Formula & Symmetry & Case & Theory & Remark & Result \\
\hline
interface between Mo (110) and YOF (0001) (rhombohedral oxyfluoride structure) & - & - & ML-r2SCAN+rVV10 with HSE06 band edges & - & Φ$_{Bn}$ 2.55 eV \\
Ti2MnNiGe2 & Pmn21 & - & ML-r²SCAN & - & ρ(300 K) 109 μΩ·cm \\
Y4ZnSeS2 & P2/m & (001) surface & ML-RPBE & - & hydrogen adsorption energy calculated with the RPBE functional -0.65 eV \\
melt-quenched amorphous Si$_{0.54}$La$_{0.36}$Al$_{0.1}$O$_{1.77}$ & - & - & ML-r2SCAN+rVV10 & a learned potential made the glass & Young's modulus (Y) 76 GPa \\
a-SiO$_{2}$/a-HfO$_{2}$ interface with Be–Ra oxide interlayer (cation ratio 50:50) & - & - & ML-r²SCAN & a learned potential made the glass; this method failed a lab check; the HfO2 is largely crystalline & shift in threshold voltage -0.669 V \\
Au8 Bi7 O24 Y1 & Pm, No. 6 & - & ML-r²SCAN & - & m$_{e}$* 1.05 m0 \\
Pm$\bar{3}$m CuAu$_{3}$ (111)/P6$_{3}$/mmc Dy (0001) & - & - & ML-r2SCAN+rVV10 & this method failed a lab check & ideal work of separation 3.39 J/m² \\
Li2AgAuGa4O8 & P2/m & - & ML-HSE & - & predicted band gap E$_{g}$ 2.12 eV \\
amorphous Al44Hf33La23 oxide & - & - & ML-r²SCAN & a learned potential made the glass & low-frequency dielectric constant 16.1 \\
Cs2 Cu2 O12 S3 & P2$_{1}$3, No. 198 & - & ML-HSE & - & high-frequency dielectric constant 2.65 \\
melt-quenched amorphous Si$_{0.56}$B$_{0.24}$K$_{0.16}$Na$_{0.04}$O$_{1.58}$ & - & - & ML-r2SCAN+rVV10 & a learned potential made the glass & formation energy E$_{f}$ -2.79 eV per atom \\
melt-quenched amorphous Te$_{0.51}$Zr$_{0.34}$Si$_{0.15}$O$_{2}$ & - & - & ML-r²SCAN & a learned potential made the glass & low-frequency dielectric constant 15.7 \\
As1 Pd1 & P6$_{3}$/mmc, No. 194 & - & ML-r2SCAN+rVV10 & - & modulus of elasticity in shear 28.0 GPa \\
amorphous Ge25Te75 & - & - & ML-r2SCAN with HSE06's shift & a learned potential made the glass; this method failed a lab check & predicted Tauc band gap 0.58 eV \\
S4 Ta1 & C2/c, No. 15 & - & ML-r2SCAN and r2SCAN+rVV10 & - & high-frequency dielectric constant 7.20 \\
amorphous Sr43Sb35Ti22 oxide & - & - & ML-HSE & a learned potential made the glass & predicted gap with tail states 4.37 eV \\
Pmc2$_{1}$ InGaN$_{2}$ (100) [wurtzite (11-20)] deposited on C2/c MgGeO$_{3}$ (110) & - & - & ML-r2SCAN+rVV10 with HSE06 band edges & - & E$_{v}$(film) - E$_{v}$(substrate) 2.27 eV \\
Cl6 Eu4 O1 & P6$_{3}$mc, No. 186 & migration of the Cl vacancy, ion charge: -1, path: the easiest & ML-HSE06 on a learned potential's paths & - & E$_{mig}$ 0.50 eV \\
Au3 La1 Mg6 Pt2 Zn2 & P$\bar{1}$, No. 2 & - & ML-r²SCAN & - & intraband plasma frequency 4.15 eV \\
O4 V3(2 0 1) & Cmmm, No. 65 & - & ML-r²SCAN & - & specific surface energy 1.43 J/m² \\
ordered In$_{0.75}$Al$_{0.25}$P & P$\bar{4}$3m, No. 215 & interstitial Zn (Zn$_\text{i}$) & an ML model of the study of a defect (r2SCAN, against HSE06's band edges) & further charges may be stable & defect formation energy (DFE) with E$_{F}$ at the center of the band gap, under defect-favoring growth conditions 1.90 eV \\
Cu2 Mn1 S4 Ti1 & P1, No. 1 & - & ML-r2SCAN and HSE06 & - & high-frequency dielectric constant 8.7 \\
Sr8Y2HfTa2Te12 & Pm & - & ML-HSE & - & predicted band gap E$_{g}$ 0.36 eV \\
Ag3 Ni2 P2 S8 Sb1 & P$\bar{1}$, No. 2 & - & ML-r²SCAN & - & high-frequency dielectric constant 8.5 \\